Estimates only: a machine-learned model predicted what each named method would give, and no value below is a calculation or measurement. Some random noise has been added.

Entry for a film of Pt(001) on RuO2(100) (rutile structure) with 0.45 ML of H at the interface (remark: this method has passed no lab check, and failed one on pairs that react): ML-r2SCAN+rVV10 work of separation (relaxed separated slabs minus the joined interface, per unit area, with the impurity on its preferred side) = 1.7 J/m^2.
For the impurity-modified work of separation for Bi(0001) on Pd2Si(10-11) (Fe2P structure) with 9.4e14 F atoms per square centimetre trapped beneath the film (remark: this method has passed no lab check, and failed one on pairs that react), the ML-r2SCAN+rVV10 value is 0.6 J/m^2.
Density functional theory with ML-r2SCAN+rVV10 puts the interfacial work of separation (both surfaces relaxed, impurity retained by the one that binds it more strongly) for the Ag(111)/HfO2(111) (baddeleyite structure) interface with 1.0e15 Cl atoms per square centimetre (remark: this method failed a lab check: a work of adhesion's change between two substrates) at 0.56 J/m^2.
For reference, the ML-r2SCAN work of separation for an interface holding a sheet density of 8.2e14 S atoms per cm² between K(110) and TaN(110) (rock salt structure) (remark: not checked against measurements) is 1.4 J/m^2.
With the ML-r2SCAN+rVV10 functional, the separation energy per unit area (after relaxation, impurity kept on the side that minimizes the energy) for the Ca(111)/B-ended W2B(001) (CuAl2 structure) stack with Cl at 2/3 monolayer coverage between the layers (remark: this method has passed no lab check, and failed one on pairs that react) works out to 2.2 J/m^2.
ML-r2SCAN+rVV10 predicts the work of separation after relaxation for Ca(111) on Al-ended Ti2AlC(0001) (211 MAX structure) with B at 1 monolayer coverage between them (remark: this method has passed no lab check, and failed one on pairs that react) to be 1.43 J/m^2.
ML-r2SCAN+rVV10 | the Ag(001)/Mo2C(111) (ζ-Fe2N structure) interface after the addition of 1.1e15 atoms/cm² of H (remark: this method has passed no lab check, and failed one on pairs that react) | work of separation after relaxation | 1.7 J/m^2
Next is the NiAl(110)/BeAl2O4(100) (olivine structure) interface after the addition of 3.1 atoms/nm² of Cr (remark: this method failed a lab check: a work of adhesion's change between two substrates), where ML-r2SCAN+rVV10 puts the work of separation (relaxed, with the impurity staying on whichever surface gives the lower energy) at 2.20 J/m^2.
